ML estimates for materials that may not exist (not calculations).

With ML-r2SCAN, we obtain for amorphous zirconia with a Zr3Be metal gate (remark: a learned potential made the glass; this method failed a lab check) an effective work function (EWF) of 3.71 eV. Calculations on amorphous hafnium oxide with a largely disordered Mo3La metal gate, with 7 interfacial O atoms per nm² with ML-r2SCAN (remark: a learned potential made the glass; this method failed a lab check) yield an effective work function (EWF) of 3.51 eV. Calculations on crystalline TaC on amorphous Al2O3 with ML-r2SCAN (remark: a learned potential made the glass; this method failed a lab check) yield an effective work function (EWF) of 3.80 eV. Calculations on amorphous silica with a Ca3Ni metal gate with ML-r2SCAN (remark: a learned potential made the glass; this method failed a lab check) yield an effective work function (EWF) of 2.96 eV. Calculations on amorphous alumina with a largely disordered Al3Hf metal gate with ML-r2SCAN (remark: a learned potential made the glass; this method failed a lab check) yield an effective work function (EWF) of 3.63 eV. With ML-r2SCAN, we obtain for amorphous zirconia with a Sn3Mg metal gate (remark: a learned potential made the glass; this method failed a lab check) an effective work function (EWF) of 3.77 eV. Calculations on crystalline Nb3TiC4 on amorphous Al2O3 with 4.5 O/nm² between them with ML-r2SCAN (remark: a learned potential made the glass; this method failed a lab check) yield an effective work function (EWF) of 4.06 eV. Calculations on amorphous zirconia with a crystalline MoSc metal gate with ML-r2SCAN (remark: a learned potential made the glass; this method failed a lab check) yield an effective work function (EWF) of 3.54 eV. With ML-r2SCAN, we obtain for amorphous zirconia with a Pt3Y metal gate (remark: a learned potential made the glass; this method failed a lab check) an effective work function (EWF) of 4.41 eV. With ML-r2SCAN, we obtain for amorphous hafnium oxide with a crystalline Ta3NbC4 metal gate, with 4.5 interfacial O atoms per nm² (remark: a learned potential made the glass; this method failed a lab check) an effective work function (EWF) of 4.03 eV. Calculations on amorphous zirconia with a ZnSi metal gate with ML-r2SCAN (remark: a learned potential made the glass; this method failed a lab check) yield an effective work function (EWF) of 3.92 eV. Calculations on crystalline Nb3MoC4 on amorphous Al2O3 with 4.5 O/nm² between them with ML-r2SCAN (remark: a learned potential made the glass; this method failed a lab check) yield an effective work function (EWF) of 4.31 eV. Calculations on largely disordered Sc3Ni on amorphous HfO2 with ML-r2SCAN (remark: a learned potential made the glass; this method failed a lab check) yield an effective work function (EWF) of 3.41 eV. With ML-r2SCAN, we obtain for amorphous hafnium oxide with a largely disordered Pt3Mo metal gate, with 4.5 interfacial O atoms per nm² (remark: a learned potential made the glass; this method failed a lab check) an effective work function (EWF) of 5.40 eV. With ML-r2SCAN, we obtain for amorphous silica with a Ba3Sb metal gate (remark: a learned potential made the glass; this method failed a lab check) an effective work function (EWF) of 2.79 eV. Calculations on amorphous alumina with a WSi metal gate, with 4.5 interfacial O atoms per nm² with ML-r2SCAN (remark: a learned potential made the glass; this method failed a lab check) yield an effective work function (EWF) of 4.69 eV.